Bi(0001) on CaTiO3(100) (orthorhombic perovskite structure); ML-r2SCAN+rVV10 (remark: this method failed a lab check); W_sep 0.35 J m⁻²
Rh (001) on a Ni2Si (101) substrate; ML-r2SCAN+rVV10 (remark: this method failed a lab check); W_sep 4.72 J m⁻²
AgMg (110) on a Li2O (110) substrate; ML-r2SCAN+rVV10 (remark: this method failed a lab check); W_sep 1.01 J m⁻²
Re (0001) on a B2O3 (01−11) substrate; ML-r2SCAN+rVV10 (remark: this method failed a lab check); W_sep 0.62 J m⁻²